These calculated values have been blurred a little, so none is exact.

If you need the migration barrier height along [0 0 1] for vacancy-mediated tin diffusion on the hafnium sublattice in monoclinic hafnium dioxide (charge state -4), approximate r²SCAN gives 2.80 eV.
The approximate r2SCAN+rVV10 with HSE06 band edges prediction for the band offset CBM(film) − CBM(substrate) of hexagonal CdS (0001)A deposited on Fe2O3 (0001) is -1.0 eV.
For vacancy-mediated germanium diffusion on the zirconium sublattice in monoclinic zirconium oxide (charge state -4), the migration barrier height along [0 0 1] expected from approximate r²SCAN is 2.62 eV.
Evaluating the binding energy of the complex for neutral pair from neutral constituents (positive = bound) for a tantalum-on-hafnium substitution adjacent to an indium-on-hafnium substitution in monoclinic hafnium dioxide with approximate HSE gives about 4.76 eV.
Based on approximate r2SCAN (VASP, relaxed, force limit: 0.01, spin orbit: False), the change in electron Schottky barrier height for wide model 7 of the a-Ti0.50Si0.50/Si interface with Sn_Si in plane 3 (site 1, 4 Si in the first shell) is estimated at -0.11 eV.
If approximate r2SCAN+rVV10 with HSE06 band edges is used for the 2D heterostructure TeO2/BiITe (remark: this method failed a lab check: barrier for holes), the resulting band offset VBM(bottom layer) − VBM(top layer) is about 1.0 eV.
Applied to InP/In0.9375Al0.0625As0.4375P0.5625 on InP(001), approximate HSE06 with spin–orbit coupling gives the band offset VBM(first layer) − VBM(second layer) as -0.16 eV.
At the approximate HSE level, the binding energy of the complex for F_S^{×} + V_Mo′ -> (F_S-V_Mo)′ (positive = bound) for F on S's site next to a vacancy of Mo in 2H-MoS2 (P63/mmc) is about 2.77 eV.
